Surrogate-model predictions

3C-SiC [F-43m], interstitial H paired with Cl at a site normally held by C at nearest-neighbour distance
functional: ML-estimated HSE06
binding energy evaluated at the conduction band's bottom: 1.48 eV

alpha-quartz SiO2 [P3221], Hf on Si's site next to interstitial vanadium (V, which isn't a vacancy)
functional: ML-HSE06 hybrid DFT
binding energy (positive if they attract) (Fermi level at mid-gap): 0.34 eV